Surrogate-model predictions

At the ML-predicted HSE06 level, Li at an interstitial site as a nearest neighbour of the Ti-on-Ge substitution in diamond-cubic Ge (Fd-3m) shows a binding energy of the complex formed via Ti_Ge(0) + Li_i(+1) → Ti_Ge–Li_i(+1) of 0.11 eV.

According to surrogate HSE06, the nearest-neighbour configuration of an interstitial Be atom and one Cu atom in an interstitial position in monoclinic ZrO2 has a binding energy (positive if they attract) (between neutral defects) of 0.58 eV.

According to ML-estimated HSE06, the nearest-neighbour pair of the Cu interstitial and Be substituting for C in diamond has a defect-pair binding energy for Be_C(0) + Cu_i(+1) → Be_C–Cu_i(+1) of 2.66 eV.

At the estimated HSE06 level, a complex of substitutional molybdenum on the gallium sublattice and the gallium vacancy in wurtzite GaN shows a binding energy for E_F pinned at the conduction band's bottom of 1.29 eV.

At the ML-predicted HSE06 level, the Re_Hf-Hf_i pair in polar orthorhombic HfO2 (remark: shallow levels aren't counted) shows a (-3/-4) level measured from the valence band maximum of 5.69 eV.

At the surrogate r2SCAN level, the W_Al-V_Al pair carrying total charge 0 in zinc-blende AlAs shows a migration barrier of 2.12 eV.

According to ML-HSE06, a gallium antisite on the oxygen site complexed with vanadium at an interstitial site in β-Ga2O3 (remark: shallow levels aren't counted) has a (0/-1) charge transition level above the VBM of 4.12 eV.

At the ML-predicted HSE06 level, B on the Hf site next to a K atom occupying a Si site in hafnon, HfSiO4 shows a binding energy for B_Hf(-1) + K_Si(-2) → B_Hf–K_Si(-3) of 1.61 eV.

According to ML-predicted HSE06, the Sb-on-Si substitution immediately neighbouring Ag on the Ge sublattice in zinc-blende SiGe (F-43m) (an ordered alloy) has a pair binding energy at total charge +1 of 0.38 eV.

According to ML-HSE06, a sodium atom at an interstitial site paired with an extra, interstitial zirconium atom in zircon, ZrSiO4 has a binding energy of the +1 complex of 0.75 eV.

According to ML-estimated HSE06, La_Si bound to a nearest-neighbour Si vacancy, q = -2 in SiC (4H) has a migration barrier of 3.79 eV.

According to ML-HSE06, Li on B's site next to a vacancy of B in bulk hexagonal BN has a binding energy (positive if they attract) (between neutral defects) of 3.86 eV.